Sr3Ni6Ir3O22 (space group C2/c)
functional: ML-r²SCAN
bulk modulus B_0: 111 GPa